Sc2GeSe4 (#227), substitutional antimony on the selenium site (Sb_Se) by ML-r2SCAN+rVV10, against HSE06's band edges -> energy separation between the deepest defect level and the nearest band edge 0.26 eV
As4S5 (P21/m), interstitial C by ML-r2SCAN+rVV10, against HSE06's band edges -> energy separation between the deepest defect level and the nearest band edge 1.0 eV